Machine-learning estimates, not calculations

compound	symmetry	system	method	result
sapphire (Al2O3)	-	vanadium in an interstitial position next to vanadium in an interstitial position	ML-predicted DFT-HSE06	binding energy of the complex (> 0 is attractive) for neutral pair from neutral constituents 1.94 eV
zinc-blende Si0.5Ge0.5	F-43m, #216	beryllium substitutional on germanium next to a gallium substitutional on silicon, an ordered alloy	surrogate DFT-HSE06	binding energy of the complex (> 0 is attractive) for (Be_Ge-Ga_Si)′′′ from Be_Ge′′ + Ga_Si′ -0.95 eV
monoclinic HfO2	P21/c	In on Hf's site next to interstitial N	estimated DFT-HSE06	binding energy of the complex (> 0 is attractive) for EF at the CBM -0.42 eV
cuprite (Cu2O)	-	sulfur substitutional on oxygen next to lithium in an interstitial position	ML-estimated DFT-HSE06	binding energy of the complex (> 0 is attractive) for EF at midgap 0.14 eV
GaN	-	titanium substitutional on gallium next to vanadium in an interstitial position	estimated DFT-HSE06	binding energy of the complex (> 0 is attractive) for (Ti_Ga-vanadium_i)× from Ti_Ga× + vanadium_i× 1 eV
Si	-	antimony at a substitutional site next to zirconium at a substitutional site	estimated DFT-HSE06	binding energy of the complex (> 0 is attractive) for neutral pair from neutral constituents 0.12 eV
C-type Y2O3	-	fluorine substitutional on oxygen next to nitrogen in an interstitial position	ML-predicted DFT-HSE06	binding energy of the complex (> 0 is attractive) for (F_O-N_i)• from F_O• + N_i× 0.18 eV
bixbyite In2O3	-	cadmium substitutional on indium next to a silicon substitutional on indium	ML-predicted DFT-HSE06	binding energy of the complex (> 0 is attractive) for EF at midgap 0.61 eV
beta-Si3N4	P63/m	Ag on Si's site next to Mg on Si's site	ML-predicted DFT-HSE06	binding energy of the complex (> 0 is attractive) for (Ag_Si-Mg_Si)′′′′′ from Ag_Si′′′ + Mg_Si′′ -2.34 eV
ordered Hf0.5Zr0.5O2	Pc, #7	carbon substitutional on oxygen next to a lithium substitutional on hafnium, an ordered alloy	ML-DFT-HSE06	binding energy of the complex (> 0 is attractive) for (C_O-Li_Hf)′ from C_O•• + Li_Hf′′′ 2.34 eV
cubic BAs	-	indium substitutional on boron next to oxygen in an interstitial position	ML-predicted DFT-HSE06	binding energy of the complex (> 0 is attractive) for EF at the VBM -0.01 eV
diamond-cubic Ge	Fd-3m	B on Ge's site next to H on Ge's site	ML-DFT-HSE06	binding energy of the complex (> 0 is attractive) for (B_Ge-H_Ge)′′ from B_Ge′ + H_Ge′′′ + 2 h⁺ -1.06 eV
GaSb	-	niobium substitutional on gallium next to chlorine in an interstitial position	ML-predicted DFT-HSE06	binding energy of the complex (> 0 is attractive) for neutral pair from neutral constituents 0.36 eV
InP	-	boron substitutional on indium next to chlorine in an interstitial position	ML-estimated DFT-HSE06	binding energy of the complex (> 0 is attractive) for (B_In-Cl_i)• from B_In× + Cl_i• 0.58 eV
sinoite (Si2N2O)	-	gallium substitutional on silicon next to a missing nitrogen atom	estimated DFT-HSE06	binding energy of the complex (> 0 is attractive) for EF at midgap 1.78 eV
zircon (ZrSiO4)	-	phosphorus substitutional on silicon next to a tungsten substitutional on zirconium	surrogate DFT-HSE06	binding energy of the complex (> 0 is attractive) for (P_Si-W_Zr)× from P_Si• + W_Zr′ 0.61 eV